Estimates for ideal, clean interfaces

ML-r2SCAN+rVV10 predicts that RuAl(100) (Pm-3m)/GeTe(110) (Fm-3m) (remark: this method failed a lab check: work of separation) has an interfacial work of separation of 3.72 J/m^2.
ML-r2SCAN+rVV10 gives ZrO2(110) (Pca2_1)/HfO2(110) (Fm-3m) an interfacial work of separation of 3.62 J/m^2.
ML-r2SCAN+rVV10 gives I-42d MgSiAs2(001) on P4mm PbTiO3(210) an interfacial work of separation of 1.31 J/m^2.
ML-r2SCAN+rVV10 gives LaRh(001) (Cmcm)/LaCuOSe(102) (P4/nmm) (remark: this method failed a lab check: work of separation) an interfacial work of separation of 1.53 J/m^2.
ML-r2SCAN+rVV10 gives P42/mnm TaO2(110) on Pnma ZrPtGe(001) an interfacial work of separation of 2.03 J/m^2.
ML-r2SCAN+rVV10 gives P6/mmm YCo5(10-10) on P4/mbm Mo3B2(100) an interfacial work of separation of 5.19 J/m^2.
ML-r2SCAN+rVV10 predicts that NbB2(0001) (P6/mmm)/CaTi2O4(001) (Cmcm) has an interfacial work of separation of 2.65 J/m^2.
ML-r2SCAN+rVV10 gives Sr2Nb5O9(001) (P4/mmm)/V3B4(112) (Immm) an interfacial work of separation of 1.72 J/m^2.
ML-r2SCAN+rVV10 predicts that NdMg2(111) (Fd-3m)/Ba2BiSbO6(0001) (R-3) (remark: this method failed a lab check: work of separation) has an interfacial work of separation of 2.43 J/m^2.
ML-r2SCAN+rVV10 gives NiAl(110) (Pm-3m)/NaCl(100) (Fm-3m) (remark: this method failed a lab check: work of separation) an interfacial work of separation of 0.29 J/m^2.
ML-r2SCAN+rVV10 gives WN(0001) (P-6m2)/Ta2C(10-10) (P-3m1) an interfacial work of separation of 6.81 J/m^2.
ML-r2SCAN+rVV10 gives TiIr3(110) (Pm-3m)/BaMoO4(001) (I4_1/a) (remark: this method failed a lab check: work of separation) an interfacial work of separation of 1.22 J/m^2.